Estimated by a model fitted to DFT

[estimated HSE06] polar orthorhombic HfO2 (Pca21), C_Hf-W_Hf complex (remark: shallow levels aren't counted): +1/0 thermodynamic level (from VBM) = 3.64 eV